Sc2O3 (space group Ia-3, no. 206), Ir substitutional on Sc / ML-PBE0 (remark: further charges may be stable) / acceptor ionization energy (-/0): 4.37 eV
BaInN (001) surface (space group C2/m, no. 12) / ML-r²SCAN+rVV10 / WF: 2.88 eV
BaCoTe3 (space group P63/mmc, no. 194) / ML-DFT-r2SCAN / predicted band gap Eg: 0.00 eV
K2TlMo3F12 (space group C2/m, no. 12) / ML-r²SCAN+U / me*: 1.31 mₑ
Fe6Al2C (102) surface (space group I4/mmm, no. 139) / ML-DFT-r2SCAN / adsorption energy of OH calculated with the r²SCAN functional: -1.14 eV
LiTi3N2 (space group P63/mmc) / ML-DFT-PBEsol / modulus of elasticity in shear: 68 GPa
PdZr3O6 (space group R-3) / ML-DFT-r2SCAN / modulus of elasticity in shear: 52 GPa
C7H6N4Zn (space group C2/c, no. 15) / ML-DFT-r2SCAN (remark: without LO-TO splitting) / highest-frequency Γ mode without LO–TO splitting: 3238 cm⁻¹
La3GdO (space group Pm-3m, no. 221) / ML-r²SCAN+rVV10 / plasma energy: 3.59 eV
CrNi8Rh15O32 (space group P212121, no. 19) / ML-r²SCAN+U / modulus of elasticity in shear: 73 GPa
Bi(0001)–1L-SnS2 interface / ML-r²SCAN+rVV10 with HSE06 band edges (remark: this method failed a lab check) / n-type Schottky barrier: 0.20 eV
As(0001)–1L-BiOI interface / ML-r²SCAN+rVV10 with HSE06 band edges (remark: this method failed a lab check) / n-type Schottky barrier: -0.18 eV